compound	method	unrelaxed work of separation [J/m²]
hafnium (10$\bar{1}$0)/monolayer tin monoxide junction	ML-r2SCAN+rVV10	2.3
iridium (100)/monolayer antimonene junction	ML-r2SCAN+rVV10	2.5
zinc (0001)/monolayer antimony telluride junction	ML-r2SCAN+rVV10	0.5
bismuth (0001)/monolayer gallium selenide junction	ML-r2SCAN+rVV10	0.2
monolayer MoSSe (S side down) on HfSiS	ML-r2SCAN+rVV10	0.3
molybdenum disilicide (110)/monolayer palladium diselenide junction	ML-r2SCAN+rVV10	2.1
nickel (100)/monolayer phosphorene junction	ML-r2SCAN+rVV10	4.2
monolayer MoTe2 on RuAl(110)	ML-r2SCAN+rVV10	1.5
tantalum disulfide/monolayer WSi$_2$N$_4$ junction	ML-r2SCAN+rVV10	0.3
iridium oxide (110)/monolayer bismuth selenide junction	ML-r2SCAN+rVV10	1.1
monolayer WSSe (Se side down) on Pd(110)	ML-r2SCAN+rVV10	1.3
monolayer MoSSe (Se side down) on IrTe2	ML-r2SCAN+rVV10	0.3
rhodium (100)/monolayer antimony telluride junction	ML-r2SCAN+rVV10	3.1
niobium diselenide/monolayer WSSe (Se side down) junction	ML-r2SCAN+rVV10	0.3
copper (100)/monolayer zirconium trisulfide junction	ML-r2SCAN+rVV10	2.1
yttrium (0001)/monolayer α-In$_2$Se$_3$ (octahedral indium down) junction	ML-r2SCAN+rVV10	6.1
palladium (111)/monolayer bismuth selenide junction	ML-r2SCAN+rVV10	1.6
silver (110)/monolayer zirconium disulfide junction	ML-r2SCAN+rVV10	0.9
HfSiS/monolayer bismuth selenide junction	ML-r2SCAN+rVV10	0.3
tin (100)/monolayer bismuth selenide junction	ML-r2SCAN+rVV10	0.4
rhenium (10$\bar{1}$0)/monolayer hafnium disulfide junction	ML-r2SCAN+rVV10	2.2
scandium (0001)/monolayer hafnium diselenide junction	ML-r2SCAN+rVV10	2.1
monolayer MoSSe (S side down) on IrTe2	ML-r2SCAN+rVV10	0.3
monolayer BiOBr on Al(110)	ML-r2SCAN+rVV10	0.3